| Crystal | Theory | Remark | Result |
|---|---|---|---|
| AlSb₀.₈₇₅As₀.₁₂₅/Al₀.₂₅In₀.₇₅P interface, (001) orientation, at the in-plane lattice constant of InAs | ML-HSE06 + spin-orbit coupling | this method failed a lab check | valence band offset ΔEv (positive if lower in In₀.₇₅Al₀.₂₅P) 0.45 eV |
| GaSb₀.₈₁₂₅P₀.₁₈₇₅/Al₀.₆₂₅Ga₀.₃₇₅As₀.₇₅Sb₀.₂₅ interface, (001) orientation, at the in-plane lattice constant of In₀.₄₃₇₅Ga₀.₅₆₂₅As | ML-HSE06 + spin-orbit coupling | this method failed a lab check | valence band offset ΔEv (positive if lower in Al₀.₆₂₅Ga₀.₃₇₅As₀.₇₅Sb₀.₂₅) 0.72 eV |
| InP/Cd₀.₂₅Mg₀.₇₅S₀.₃₁₂₅Se₀.₆₈₇₅ interface, (001) orientation, at the in-plane lattice constant of InP | ML-HSE06 + spin-orbit coupling | this method failed a lab check | valence band offset ΔEv (positive if lower in Cd₀.₂₅Mg₀.₇₅S₀.₃₁₂₅Se₀.₆₈₇₅) 1.13 eV |
| Al₀.₃₇₅In₀.₆₂₅P/GaAs interface, (110) orientation, at the in-plane lattice constant of Ge | ML-HSE06 + spin-orbit coupling | this method failed a lab check | valence band offset ΔEv (positive if lower in GaAs) -0.58 eV |
| In0.875Ga0.125As0.4375Sb0.5625/Al0.375Ga0.625Sb on GaSb(001) | ML-HSE06 + spin-orbit coupling | this method failed a lab check | valence band offset ΔEv (positive if lower in Al₀.₃₇₅Ga₀.₆₂₅Sb) 0.07 eV |
| In₀.₁₈₇₅Ga₀.₈₁₂₅As₀.₃₁₂₅P₀.₆₈₇₅/Ga₀.₇₅In₀.₂₅P interface, (001) orientation, at the in-plane lattice constant of In₀.₃₇₅Ga₀.₆₂₅As | ML-HSE06 + spin-orbit coupling | this method failed a lab check | valence band offset ΔEv (positive if lower in In₀.₂₅Ga₀.₇₅P) 0.11 eV |
| Ga₀.₁₈₇₅In₀.₈₁₂₅As/In₀.₁₈₇₅Al₀.₈₁₂₅As₀.₅₆₂₅Sb₀.₄₃₇₅ interface, (001) orientation, at the in-plane lattice constant of In₀.₃₇₅Al₀.₆₂₅As | ML-HSE06 + spin-orbit coupling | this method failed a lab check | valence band offset ΔEv (positive if lower in In₀.₁₈₇₅Al₀.₈₁₂₅As₀.₅₆₂₅Sb₀.₄₃₇₅) 0.00 eV |
| MgSe/In0.5Al0.5As0.875Sb0.125 on InP(110) | ML-HSE06 + spin-orbit coupling | this method failed a lab check | valence band offset ΔEv (positive if lower in In₀.₅Al₀.₅As₀.₈₇₅Sb₀.₁₂₅) -1.93 eV |